crystal; symmetry; system; theory; antisite pair formation energy (nearby sites) [eV]
MgBa2O4; I41/a; Mg and Ba on each other's sites, charge: 0; ML-r2SCAN+U; 3.06
Pb₂ZnTeO₆; P1; Zn/Pb site exchange, charge: 0; ML-r2SCAN; 1.43
DyLuPd7; Fm-3m; Lu and Pd on each other's sites, charge: 0; ML-r2SCAN; 2.11
CuAg₂Ga; Fm-3m; Ga/Cu site exchange, charge: 0; ML-r2SCAN; 0.23
SrCu2O4; P4/mnc; Cu and Sr on each other's sites, charge: 0; ML-r2SCAN; 4.49
trirutile magnesium ditantalate; -; Ta/Mg site exchange, charge: 0; ML-r2SCAN; 1.02
Ca₁₀La₅Zn₂₇Cu₁₈; P4/nmm; Ca/Zn site exchange, charge: 0; ML-r2SCAN; 1.19
Mg₂Pt₃; Cmcm; Pt/Mg site exchange, charge: 0; ML-r2SCAN; 1.66
Mn₂Fe; C2/m; Mn/Fe site exchange, charge: 0; ML-r2SCAN; -0.04
Nb3Se2; Aem2; Se and Nb on each other's sites, charge: 0; ML-r2SCAN; 4.38
Sc₃NbN₄; R-3m; Sc/Nb site exchange, charge: 0; ML-r2SCAN; -0.23
Mg₂VRh₅B₂; P4/mbm; V/Mg site exchange, charge: 0; ML-r2SCAN; 0.90
YGa₈; I4/mmm; Ga/Y site exchange, charge: 0; ML-r2SCAN; 1.12
rock-salt neptunium monoselenide; -; Se/Np site exchange, charge: 0; ML-r2SCAN; 7.55
manganese gallium sulfide (MnGa₂S₄); Pna2₁; Mn/S site exchange, charge: 0; ML-r2SCAN+rVV10; 5.16
Pt₃Sb; I4/mmm; Sb/Pt site exchange, charge: 0; ML-r2SCAN; 1.92
Fe3Pt4Cu; P4/mmm; Fe and Cu on each other's sites, charge: 0; ML-r2SCAN; 0.24
ZnAl2S4; I-42m; Al and Zn on each other's sites, charge: 0; ML-r2SCAN+rVV10; 0.52
EuWO₄F; P2₁/c; Eu/W site exchange, charge: 0; ML-r2SCAN; 4.82
RbTlFe₂Ir₂O₁₂; Pnnm; Ir/Tl site exchange, charge: 0; ML-r2SCAN; 1.46
Ni₆Sb₂P; P-62m; P/Sb site exchange, charge: 0; ML-r2SCAN; 0.76
Al6Ge; Cmcm; Al and Ge on each other's sites, charge: 0; ML-r2SCAN; 0.22
Y₂Ni₃Si₅; Ibam; Ni/Si site exchange, charge: 0; ML-r2SCAN; 1.16
rhodium diarsenide (RhAs₂); P2₁/c; As/Rh site exchange, charge: 0; ML-r2SCAN; 4.46
RuTi₃O₈; Immm; Ti/Ru site exchange, charge: 0; ML-r2SCAN; -0.22
Nd₂Co₇B₃; P6/mmm; B/Co site exchange, charge: 0; ML-r2SCAN; 2.00
Ir₅Si₃; I4/mcm; Si/Ir site exchange, charge: 0; ML-r2SCAN; 2.24
MgZr₂; Fd-3m; Zr/Mg site exchange, charge: 0; ML-r2SCAN; 0.73
TaNi₃; Pm-3m; Ta/Ni site exchange, charge: 0; ML-r2SCAN; 2.00
Hf₅O₂C₃; R-3m; O/Hf site exchange, charge: 0; ML-r2SCAN; 8.79
YbBeVO4; I4/mmm; Yb and V on each other's sites, charge: 0; ML-r2SCAN+U; 2.02
Sc4SnS2; Cmcm; Sn and S on each other's sites, charge: 0; ML-r2SCAN; 1.66